Estimates, from a fitted model

Columns: ML-estimated Debye θ [K]; ML-estimated melting point [kelvins]; ML-estimated formation enthalpy [eV per atom]; ML-estimated shear modulus [GPa]
MnC₆ = 720 1755 0.19 120
MnP2 = 710 1405 -0.46 130
P1 PtGe3P2 = 380 1143 -0.36 62
H4N2Si6Te = 300 783 -0.21 15
MgCsSb = 180 1189 -0.69 13
Sc₂Cu₂YSi₂O₄ = 470 1728 -2.3 69
Cr₂ErSiC = 450 1910 -0.45 90
RhTa₃ = 330 2464 -0.34 110
ZnNa₂S₂ = 310 1206 -1.2 18
Nb₂Hf = 190 2130 -0.05 28
Li6ZnFeI10 = 150 675 -1.1 8
Pd₁.₉₀₉₆S₀.₈₁₈₄Au₀.₄Sn₀.₈₇₂ = 190 1122 -0.48 26
LaAl0.97Cd0.03Ge = 400 1708 -0.73 50
VOsNiSi = 320 1814 -0.41 78
W₆Ni₆O = 400 1955 -0.19 130
IrGdSi₃ = 360 1867 -0.8 71